Machine-learning estimates for known or invented materials

Q: What does ML-r2SCAN+rVV10 with HSE06 band edges give for the cubic ScAl₃(100)/hexagonal BN(0001) interface (remark: this method failed a lab check)?
A: The n-type Schottky barrier is 2.18 eV.

Task: estimate the ML-r2SCAN+rVV10 with HSE06 band edges result for the tetragonal CrO₂(100)/orthorhombic LaYO₃(001) interface (remark: this method failed a lab check).
Answer: n-type Schottky barrier 4.40 eV

Q: What does ML-r2SCAN+rVV10 with HSE06 band edges give for the cubic YMg(100)/orthorhombic Sb₂S₃(100) interface (remark: this method failed a lab check)?
A: The n-type Schottky barrier is 0.59 eV.

Task: estimate the ML-r2SCAN+rVV10 with HSE06 band edges result for the hexagonal Ta₂AlC(0001)/orthorhombic CuSbS₂(001) interface (remark: this method failed a lab check).
Answer: n-type Schottky barrier 0.71 eV

Task: estimate the ML-r2SCAN+rVV10 with HSE06 band edges result for the hexagonal C(0001)/tetragonal SnO₂(110) interface (remark: this method failed a lab check).
Answer: n-type Schottky barrier -0.24 eV

Task: estimate the ML-r2SCAN+rVV10 with HSE06 band edges result for the cubic MgAu(100)/cubic SiC₂N₄(100) interface, fit 2 (remark: this method failed a lab check).
Answer: n-type Schottky barrier 2.56 eV

Q: What does ML-r2SCAN+rVV10 with HSE06 band edges give for the cubic FeNi₃(111)/zircon-type GdVO₄(100) interface (remark: this method failed a lab check; 4f levels left out)?
A: The n-type Schottky barrier is 0.60 eV.

Q: What does ML-r2SCAN+rVV10 with HSE06 band edges give for Fd-3m NdMg2(100) on Ia-3 La2O3(110) (remark: this method failed a lab check; 4f levels left out)?
A: The n-type Schottky barrier is 0.78 eV.